## CaAg2Sn [P4/mmm]
ML-r2SCAN results
Young's modulus of elasticity: 63 GPa

## AlGaMgS4 [Pnma, #62]
ML-r2SCAN results
Young's modulus of elasticity: 85 GPa